{"compound": "YRh5 on AlGaN2(0001)", "method": "ML-r2SCAN with HSE06 band edges", "remark": "this method failed a lab check", "electron Schottky barrier [eV]": 1.97}